# Values estimated by a neural network

crystal, space group, case, method, remark, result
LaPtAl₂, No. 63, "aluminum–platinum anti-site defect pair, charge: 0", ML-r²SCAN, -, formation energy of a close antisite pair 1.33 eV
Hf₂Ni/CdS(10-10) Schottky contact, -, -, ML-r²SCAN, -, areal energy density of the interface -0.74 J/m^2
Sc₂Cu₃, No. 63, -, ML-r²SCAN, -, ωp 3.97 eV
"Al₀.₈₇₅Ga₀.₁₂₅P/GaAs, pseudomorphic on Al₀.₃₇₅Ga₀.₆₂₅P(001)", -, -, ML-HSE06 with spin–orbit coupling, this method failed a lab check, VBO (Al₀.₈₇₅Ga₀.₁₂₅P relative to GaAs) -1.25 eV
In4Sb3As, P-43m, "In migration by the interstitial mechanism, path: the easiest", ML-r²SCAN+rVV10 on a learned potential's paths, -, diffusion barrier 0.70 eV
RbAs₂Sn₂, No. 139, (101) surface plane, ML-r²SCAN+rVV10, -, work function 3.39 eV
RbCuHfSe₃, No. 63, -, ML-r²SCAN, -, effective mass of holes 0.49 m_0
MgGa₂O₂, No. 141, -, ML-r²SCAN, -, bulk modulus B 99 GPa
Ra₂AmNbO₆, No. 225, -, ML-r²SCAN, -, bulk modulus B 136 GPa
"InAs/In₀.₃₁₂₅Al₀.₆₈₇₅As₀.₅Sb₀.₅, pseudomorphic on InAs(001)", -, -, ML-HSE06 with spin–orbit coupling, this method failed a lab check, CBO (In₀.₃₁₂₅Al₀.₆₈₇₅As₀.₅Sb₀.₅ relative to InAs) 1.13 eV
"NaCl-type NaI(100)/tetragonal Zr₃GeO₈(101) heterojunction, fit 2", -, -, ML-r²SCAN+rVV10 with HSE06 band edges, -, VBO (NaI relative to Zr₃GeO₈) 1.61 eV
C30H28CuN8O6S2, P-1, -, ML-r²SCAN and r²SCAN+rVV10, -, ε(0) 4.20
Zr₃Ga₂/AlGaN₂(0001) Schottky contact, -, -, ML-r²SCAN with HSE06 band edges, this method failed a lab check, Ec − EF at the interface 0.81 eV
amorphous Pb₀.₅₅Al₀.₄₅O₁.₂₂₅, -, -, ML-r²SCAN+rVV10, a learned potential made the glass, energy of formation from the elements -2.18 eV atom⁻¹
amorphous Al₃₁Fe₁₉Nb₅₀, -, -, ML-r²SCAN, a learned potential made the glass, energy of formation from the elements -0.04 eV atom⁻¹
amorphous Ge56S27Te17, -, -, ML-r²SCAN+rVV10, a learned potential made the glass, Young's modulus 38.6 GPa